Learned estimates of DFT results for real and hypothetical materials.

| Compound | Symmetry | Functional | Resistivity times mean free path along best axis [×10⁻¹⁶ Ω m²] |
|---|---|---|---|
| Ca3Ge5 | Pnma, No. 62 | ML-r2SCAN meta-GGA | 28.4 |
| Ti6AlV2Ga4Fe3 | P-3m1, No. 164 | ML-r2SCAN meta-GGA | 23.3 |